A fitted model's guesses.

Task: estimate the ML-r2SCAN+rVV10 result for Pd(111)/Sc-terminated ScB2(11−21) (aluminium diboride structure) (remark: this method failed a lab check).
Answer: work of separation 3.64 J/m²

Task: estimate the ML-r2SCAN+rVV10 result for Sb(0001)/PtSi(011) (MnP structure) (remark: this method failed a lab check).
Answer: work of separation 0.92 J/m²

Task: estimate the ML-r2SCAN+rVV10 result for Pd(111) on Ta2C(01−11) (anti-CdI2 structure) (remark: this method failed a lab check).
Answer: work of separation 4.45 J/m²

Q: What does ML-r2SCAN+rVV10 give for Ti(0001)/CeO2(110) (fluorite structure) (remark: this method failed a lab check)?
A: The work of separation is 3.61 J/m².

Q: What does ML-r2SCAN+rVV10 give for Pt3Sn(111)/BeAl2O4(100) (olivine structure) (remark: this method failed a lab check)?
A: The work of separation is 1.66 J/m².

Q: What does ML-r2SCAN+rVV10 give for Cu(111)/GaPO4(01−12) (berlinite structure) (remark: this method failed a lab check)?
A: The work of separation is 0.87 J/m².

Task: estimate the ML-r2SCAN+rVV10 result for Ni(111)/ZrSi2(001) (C49 structure) (remark: this method failed a lab check).
Answer: work of separation 4.05 J/m²

Task: estimate the ML-r2SCAN+rVV10 result for Pd(001) on NaCl(001) (rock salt structure) (remark: this method failed a lab check).
Answer: work of separation 0.63 J/m²

Task: estimate the ML-r2SCAN+rVV10 result for Pt3Sn(111)/TiO2-terminated BaTiO3(001) (cubic perovskite structure) (remark: this method failed a lab check).
Answer: work of separation 1.20 J/m²

Task: estimate the ML-r2SCAN+rVV10 result for Na(110)/BaO(110) (rock salt structure) (remark: this method failed a lab check).
Answer: work of separation 0.71 J/m²

Q: What does ML-r2SCAN+rVV10 give for CoAl(110) on PdCoO2(01−12) (delafossite structure) (remark: this method failed a lab check)?
A: The work of separation is 2.67 J/m².

Q: What does ML-r2SCAN+rVV10 give for TiN(001)/Sn-terminated Ti2SnC(0001) (211 MAX structure) (remark: this method failed a lab check)?
A: The work of separation is 1.44 J/m².

Task: estimate the ML-r2SCAN+rVV10 result for Pd(001) on Ta-ended TaN(0001) (tungsten carbide structure) (remark: this method failed a lab check).
Answer: work of separation 5.90 J/m²

Q: What does ML-r2SCAN+rVV10 give for Ag(001)/B-terminated NbB2(0001) (aluminium diboride structure) (remark: this method failed a lab check)?
A: The work of separation is 2.41 J/m².

Q: What does ML-r2SCAN+rVV10 give for Mg(0001)/Ta2O5(110) (B-type pentoxide structure) (remark: this method failed a lab check)?
A: The work of separation is 1.05 J/m².

Task: estimate the ML-r2SCAN+rVV10 result for Pd(111) on TiSi2(010) (C54 structure) (remark: this method failed a lab check).
Answer: work of separation 4.34 J/m²

Q: What does ML-r2SCAN+rVV10 give for Cu3Au(111)/Mo-terminated MoB2(0001) (rhombohedral MoB2 structure) (remark: this method failed a lab check)?
A: The work of separation is 3.90 J/m².

Q: What does ML-r2SCAN+rVV10 give for Mo(110)/KBr(001) (rock salt structure) (remark: this method failed a lab check)?
A: The work of separation is 0.47 J/m².

Q: What does ML-r2SCAN+rVV10 give for W(110)/N-terminated TaN(0001) (tungsten carbide structure) (remark: this method failed a lab check)?
A: The work of separation is 5.82 J/m².

Q: What does ML-r2SCAN+rVV10 give for Co(0001)/NaCl(110) (rock salt structure) (remark: this method failed a lab check)?
A: The work of separation is 0.59 J/m².

Q: What does ML-r2SCAN+rVV10 give for Zn(0001) on V2C(111) (ζ-Fe2N structure) (remark: this method failed a lab check)?
A: The work of separation is 2.70 J/m².

Q: What does ML-r2SCAN+rVV10 give for Re(0001)/B-terminated MgB2(0001) (aluminium diboride structure) (remark: this method failed a lab check)?
A: The work of separation is 5.84 J/m².

Q: What does ML-r2SCAN+rVV10 give for CuAu(101)/TiC(110) (rock salt structure) (remark: this method failed a lab check)?
A: The work of separation is 3.09 J/m².

Task: estimate the ML-r2SCAN+rVV10 result for Tl(0001)/NaCl(001) (rock salt structure) (remark: this method failed a lab check).
Answer: work of separation 0.26 J/m²

Task: estimate the ML-r2SCAN+rVV10 result for Ga(010)/N-terminated Ta2N(11−21) (ε-Fe2N structure) (remark: this method failed a lab check).
Answer: work of separation 1.77 J/m²

Q: What does ML-r2SCAN+rVV10 give for W(110)/TaC(110) (rock salt structure) (remark: this method failed a lab check)?
A: The work of separation is 5.40 J/m².

Q: What does ML-r2SCAN+rVV10 give for NiAl(110)/PbWO4(101) (scheelite structure) (remark: this method failed a lab check)?
A: The work of separation is 0.58 J/m².

Task: estimate the ML-r2SCAN+rVV10 result for Sb(0001) on ThO2(110) (fluorite structure) (remark: this method failed a lab check).
Answer: work of separation 0.40 J/m²

Q: What does ML-r2SCAN+rVV10 give for Au(111)/NbC(110) (rock salt structure) (remark: this method failed a lab check)?
A: The work of separation is 2.81 J/m².

Q: What does ML-r2SCAN+rVV10 give for CuPd(110)/Ti-terminated Ti2AlC(0001) (211 MAX structure) (remark: this method failed a lab check)?
A: The work of separation is 4.95 J/m².

Q: What does ML-r2SCAN+rVV10 give for Sb(0001) on Sn-ended CaSnO3(010) (orthorhombic perovskite structure) (remark: this method failed a lab check)?
A: The work of separation is 0.57 J/m².

Q: What does ML-r2SCAN+rVV10 give for Cr(110)/PtCoO2(01−12) (delafossite structure) (remark: this method failed a lab check)?
A: The work of separation is 3.60 J/m².